Neural-network predictions for known or invented materials

the In0.6875Al0.25Ga0.0625As/GaAs0.75Sb0.25 interface (substrate: InP(001)) was studied in ML-HSE06 + spin-orbit coupling (remark: this method failed a lab check), where its ΔEv (In0.6875Al0.25Ga0.0625As relative to GaAs0.75Sb0.25) equals -0.40 eV. the PbHf0.75Sn0.25O3/CaZrO3 interface (substrate: LaInO3(001)) was studied in an ML model of a dielectric-dependent hybrid + spin-orbit coupling (remark: this method failed a lab check), where its ΔEv (PbHf0.75Sn0.25O3 relative to CaZrO3) equals 0.98 eV. Within ML-r²SCAN, a dilute Pt solute in hexagonal Ti in P63/mmc is found to have a solution energy relative to the elemental solute of -1.80 eV. Within ML-HSE06 + spin-orbit coupling, the GaSb/GaAs0.25Sb0.75 interface (substrate: InAs(001)) (remark: this method failed a lab check) is found to have a ΔEc (GaAs0.25Sb0.75 relative to GaSb) of -0.29 eV. cubic Ni2MnV in Fm-3m was studied in ML-PBEsol, where its ρ(300 K) equals 31.6 μΩ cm. Within an ML model of the study of a defect (r²SCAN, against HSE06's band edges), a gallium atom occupying a zinc lattice site in hexagonal ZnS in P63mc (remark: further charges may be stable) is found to have a formation energy of the defect with the Fermi level at mid-gap, under growth conditions that favour it of -0.13 eV. Within ML-r²SCAN+U and HSE06, triclinic C32H26O6 in P-1 is found to have a high-frequency relative permittivity of 3.07. a-Fe54Cu27Co19 was studied in ML-r²SCAN (remark: a learned potential made the glass; the modulus is about 15% above a fully relaxed glass's), where its elastic modulus equals 134 GPa.